{"formula": "PbO", "sg": "P4/nmm", "case": "Cl on O's site, in the growth that favours it most", "xc": "ML-r²SCAN+rVV10 with HSE06 band edges", "remark": "further charges may be stable", "midgap formation energy [eV]": 1.5}
{"formula": "calcium orthostannate (Ca₂SnO₄)", "sg": "P4₁22, #91", "case": "Sn on the Ca site, in the growth limit that most favours this defect", "xc": "ML-r²SCAN with HSE06 band edges", "remark": "further charges may be stable", "midgap formation energy [eV]": -0.5}
{"formula": "indium phosphide (InP)", "sg": "P6₃mc, #186", "case": "O-on-P substitution, in the growth limit that most favours this defect", "xc": "ML-r²SCAN+rVV10 with HSE06 band edges", "remark": "further charges may be stable", "midgap formation energy [eV]": 1.6}
{"formula": "PbSc2Te3Se", "sg": "Pnma", "case": "interstitial F", "xc": "an ML model of the study of a defect (r²SCAN, against HSE06's band edges)", "remark": "further charges may be stable", "formation energy of the defect with the Fermi level at mid-gap, under growth conditions that favour it [eV]": 1.1}